Machine-learning estimates for real and hypothetical materials (not calculations)

Q: What does ML-r²SCAN give for Cr4 Ga1 Se8 (space group F4̄3m)?
A: The formation enthalpy is -0.77 eV/atom.

Task: estimate the ML-vdW-DF-cx result for B2 Ga1 S3 Se1 (space group P2₁2₁2).
Answer: formation enthalpy -0.46 eV/atom

Task: estimate the ML-r²SCAN result for ordered Ba₀.₅Sr₃Ca₀.₅InCu₂Pd₉ (space group Cmcm).
Answer: formation enthalpy -0.56 eV/atom

Task: estimate the ML-r²SCAN result for BaHf5N7 (space group Cmcm).
Answer: formation enthalpy -1.80 eV/atom

Task: estimate the ML-r2SCAN+rVV10 result for Li2 Mg1 Np1 Se4 (space group P2/m).
Answer: formation enthalpy -1.53 eV/atom

Task: estimate the ML-HSE06 result for Co1 F6 Na1 Tl2 (space group Fm3̄m).
Answer: formation enthalpy -2.22 eV/atom

Q: What does ML-r²SCAN give for Cs2 O2 Pt1 (space group I4/mmm)?
A: The formation enthalpy is -1.14 eV/atom.

Task: estimate the ML-HSE06 result for La2 S6 Sc1 Y1 (space group P2₁/c).
Answer: formation enthalpy -2.34 eV/atom

Q: What does ML-GGA-PBEsol give for Ba3 Bi6 Ir1 Rh2 (space group P2/m)?
A: The formation enthalpy is -0.52 eV/atom.

Task: estimate the ML-r²SCAN result for NaTeO4 (space group Pbcn).
Answer: formation enthalpy -1.17 eV/atom

Task: estimate the ML-r²SCAN result for ordered Mg₀.₅Zn₀.₅Al (space group P4mm).
Answer: formation enthalpy 0.01 eV/atom

Q: What does ML-r²SCAN give for La2 Ni1 Ru8 Si8 Y1 (space group Cm)?
A: The formation enthalpy is -0.83 eV/atom.